Surrogate-model predictions

ML-HSE06 run on wurtzite AlN, defect pair of a carbon interstitial defect and the nitrogen vacancy (C_i–V_N) (remark: shallow levels aren't counted) finished: transition level ε(−1/−2) measured down from the CBM = 0.36 eV
ML-estimated HSE06 run on bixbyite In2O3, defect pair of a niobium substitutional on indium and a silver substitutional on indium (Nb_In–Ag_In) finished: binding energy of the complex for Fermi level at the host's own trapped hole's level (energy cost of separating the pair) = -0.03 eV
ML-estimated HSE06 run on monoclinic HfO2 in P21/c, Te on O's site next to interstitial Li finished: binding energy of the complex for neutral defects (energy cost of separating the pair) = 0.46 eV
ML-predicted HSE06 run on 4H-SiC in P63mc, Al on Si's site next to interstitial Fe finished: binding energy of the complex for neutral defects (energy cost of separating the pair) = 2.74 eV
estimated HSE06 run on theta-Al2O3 in C2/m, defect pair of a fluorine substitutional on oxygen and aluminum on the oxygen site (F_O–Al_O) finished: binding energy of the complex for (Al_O–F_O)^• formed from Al_O^× + F_O^• (energy cost of separating the pair) = 0.55 eV
estimated HSE06 run on ordered Hf0.5Zr0.5O2 in Pc, defect pair of a titanium substitutional on hafnium and a carbon substitutional on zirconium (Ti_Hf–C_Zr), alloy with ordered site occupancy (remark: shallow levels aren't counted) finished: transition level ε(−3/−5) measured down from the CBM = 0.52 eV
ML-estimated HSE06 run on A-La2O3, defect pair of an aluminum substitutional on lanthanum and a silver substitutional on lanthanum (Al_La–Ag_La) finished: binding energy of the complex for (Ag_La–Al_La)^• formed from Ag_La^× + Al_La^• (energy cost of separating the pair) = 0.56 eV
ML-estimated HSE06 run on CuAu-I ordered In0.5Ga0.5As in P-4m2, defect pair of a germanium substitutional on indium and a beryllium substitutional on indium (Ge_In–Be_In), alloy with ordered site occupancy finished: binding energy of the complex for (Be_In–Ge_In)^× formed from Be_In′ + Ge_In^• (energy cost of separating the pair) = 0.18 eV
ML-estimated r2SCAN run on diamond-cubic Ge, interstitial iodine diffusion, charge state -1 finished: migration barrier = 1.35 eV
ML-HSE06 run on baddeleyite (ZrO2), defect pair of a native oxygen interstitial and an antimony substitutional on zirconium (O_i–Sb_Zr) finished: binding energy of the complex for (Sb_Zr–O_i)′ formed from Sb_Zr^• + O_i′′ (energy cost of separating the pair) = 0.53 eV
surrogate HSE06 run on B4 ZnO, defect pair of a tellurium substitutional on oxygen and an aluminum substitutional on zinc (Te_O–Al_Zn) finished: binding energy of the complex for (Al_Zn–Te_O)^• formed from Al_Zn^• + Te_O^× (energy cost of separating the pair) = -0.04 eV
ML-predicted HSE06 run on β-Si3N4, defect pair of the silicon vacancy and a sulfur substitutional on nitrogen (V_Si–S_N) (remark: shallow levels aren't counted) finished: transition level ε(−1/−2) measured from the VBM = 2.87 eV
ML-HSE06 run on 2H-MoS2 in P6_3/mmc, defect pair of a cobalt interstitial defect and a rhenium substitutional on molybdenum (Co_i–Re_Mo) finished: binding energy of the complex for neutral defects (energy cost of separating the pair) = 0.3 eV
estimated HSE06 run on quartz (SiO2) in P3_221, defect pair of a tellurium substitutional on oxygen and an aluminum substitutional on silicon (Te_O–Al_Si) finished: binding energy of the complex for Fermi energy at the conduction band edge (energy cost of separating the pair) = 0.04 eV
ML-HSE06 run on rutile SnO2 in P42/mnm, C on O's site next to interstitial Cu (remark: shallow levels aren't counted) finished: transition level ε(+1/0) measured from the VBM = 2.1 eV
ML-predicted r2SCAN run on wurtzite BeO, chlorine–vacancy pair moving on the oxygen sublattice, charge state +1 finished: migration barrier = 5.05 eV
estimated HSE06 run on cubic GaP, defect pair of a hydrogen interstitial defect and a tungsten substitutional on gallium (H_i–W_Ga) (remark: shallow levels aren't counted) finished: transition level ε(0/−1) measured from the VBM = 1.92 eV
ML-predicted HSE06 run on diamond cubic Si in Fd-3m, interstitial Ni next to interstitial vanadium (V, which isn't a vacancy) finished: binding energy of the complex for (Ni_i–vanadium_i)^× formed from Ni_i^× + vanadium_i^× (energy cost of separating the pair) = 0.42 eV